Surrogate-model predictions

Formula & Symmetry & System & Method & Remark & Result \\
\hline
3C-SiC & - & +3 state of La_Si bound to a nearest-neighbour Si vacancy & surrogate HSE06 & - & migration energy 6.36 eV \\
beta-Si3N4 & P63/m & C-on-Si substitution with Nb at a site normally held by Si as its nearest neighbour & ML-HSE06 & shallow levels aren't counted & -3/-4 thermodynamic level (from VBM) 5.69 eV \\
monoclinic HfO2 & - & Nb in place of one Hf atom next to Zr at a Hf site & estimated HSE06 & shallow levels aren't counted & transition level below conduction band (0/-1) 1.19 eV \\
α-quartz SiO2 & - & F at a site normally held by O with a single O interstitial as its nearest neighbour & estimated HSE06 & shallow levels aren't counted & 0/-1 charge-state transition energy above the VBM 2.4 eV \\
monoclinic Ga2O3 & - & nearest-neighbor pair of a nitrogen interstitial and a carbon interstitial & ML-HSE06 & - & defect-pair binding energy for C_i(0) + N_i(-1) → C_i–N_i(-1) 1.5 eV \\
silicon & - & Cl_i-Co_i pair & surrogate HSE06 & - & fixed-charge binding energy (q = 0) 0.93 eV \\
BN & F-43m & diffusing Au interstitials in charge state +1, zinc-blende & ML-r2SCAN & - & migration enthalpy 1.25 eV \\
cubic diamond (C) & - & V_C-Cl_i complex & ML-estimated HSE06 & - & charge-conserving binding energy for v_C(-1) + Cl_i(0) → v_C–Cl_i(-1) 7.7 eV \\
diamond-cubic Ge & Fd-3m & Sn substituting for Ge paired with the Pt_Ge substitutional defect at nearest-neighbour distance & ML-predicted HSE06 & - & defect-pair binding energy for Pt_Ge(-1) + Sn_Ge(0) → Pt_Ge–Sn_Ge(-1) 0.1 eV \\
ZnSe & F-43m & vacancy-mediated Mo diffusion, zinc-blende, on Zn's site, paired with a vacancy of Zn, charge 0 & estimated HSE06 & - & long-range migration barrier 1.81 eV \\
ZrO2 & P21/c & interstitially diffusing As with charge +3, monoclinic & estimated r2SCAN & - & migration barrier 3.07 eV \\
InGaZnO4 & P2/m & Al on In's site next to N on O's site, an ordered alloy & estimated HSE06 & - & binding energy of the +4 complex 0.61 eV \\
GeO2 & P3121 & 0 state of N_int, α-quartz & estimated r2SCAN & - & activation energy for migration 1.32 eV \\
alpha-GaN & - & one Y atom in place of a host Ga atom immediately neighbouring one Mn atom in place of a host Ga atom & ML-estimated HSE06 & - & binding energy (positive if they attract) (between neutral defects) 0.24 eV \\
MgO & Fm-3m & Ag_Mg-Mn_Mg pair & surrogate HSE06 & - & binding energy (positive if they attract) (Ag_Mg(+1) + Mn_Mg(+2) → Ag_Mg–Mn_Mg(+3)) -0.26 eV \\
GaP & F-43m & C migration by the interstitial mechanism, zinc-blende, charge -2 & estimated r2SCAN & - & migration barrier 1.1 eV \\